Estimated by a model fitted to DFT

[ML-estimated r²SCAN+rVV10] Ir(001)–TaN-terminated ε-TaN-structured TaN(0001) interface (remark: this method has passed no lab check, and failed one on pairs that react): work of separation = 3.21 J/m2
[ML-estimated r²SCAN+rVV10] cubic ZrO2(110) on a rock-salt HoN(100) substrate: work of separation = 1.87 J/m2
[ML-estimated r²SCAN+rVV10] P63/mmc Be(0001) on P-3m1 CaMg2Sb2(0001) (remark: this method failed a lab check: work of separation): work of separation = 0.99 J/m2
[ML-estimated r²SCAN+rVV10] trigonal Ti2O(0001) on a perovskite CaSnO3(001) substrate (remark: this method failed a lab check: work of separation): work of separation = 5.53 J/m2
[ML-estimated r²SCAN+rVV10] tetragonal TaP(101) on a fcc Rh(110) substrate: work of separation = 4.6 J/m2
[ML-estimated r²SCAN+rVV10] Cr(110) on Re-ended ReB2(0001) (rhenium diboride structure) (remark: this method has passed no lab check, and failed one on pairs that react): work of separation = 5.43 J/m2
[ML-estimated r²SCAN+rVV10] bcc Li(111) on an orthorhombic SrCaGe(001) substrate (remark: this method failed a lab check: work of separation): work of separation = 1 J/m2
[ML-estimated r²SCAN+rVV10] hexagonal Pd2Si(0001) on an orthorhombic InGaN2(010) [wurtzite (10-10)] substrate (remark: this method failed a lab check: work of separation): work of separation = 2.71 J/m2